| Crystal | Symmetry | System | Theory | Remark | Result |
|---|---|---|---|---|---|
| bismuth zinc indium sulfide (BiZnInS4) | Imma, no. 74 | native zinc interstitial (Zn_{i}), in the growth that favours it most | ML-r2SCAN+rVV10 with HSE06 band edges | further charges may be stable | formation energy with the Fermi level at midgap 0.61 eV |
| Mg2SiO4 | Pnma, no. 62 | (100) surface plane | ML-r²SCAN | - | IP 5.71 eV |
| InYF6 | Fm-3m | (100) surface | ML-r²SCAN | - | surface formation energy 0.64 J m-2 |
| rhombohedral RbHoSe2(10-11)/rhombohedral GST124(0001) stack, coincidence cell 2 | - | - | ML-r2SCAN+rVV10 with HSE06 band edges | 4f levels left out | valence band discontinuity ΔEv (positive if higher in RbHoSe2) -0.60 eV |
| AgMg(110) on Y2O3(110) (bixbyite structure) | - | - | ML-r2SCAN+rVV10 | this method failed a lab check | work of separation 1.09 J m-2 |
| Ta3B4 on GaN(000-1) | - | - | ML-r²SCAN | - | areal energy density of the interface 1.35 J m-2 |
| strontium silver lanthanum telluride (SrAgLaTe3) | Cmcm, no. 63 | neutral silver monovacancy (V_{Ag}), Ag-rich | ML-r2SCAN+rVV10 | - | ΔEf 0.83 eV |
| Pt3Cd2 | P4/m | - | ML-r²SCAN | - | electron-phonon resistivity at 300 K 12.7 micro-ohm cm |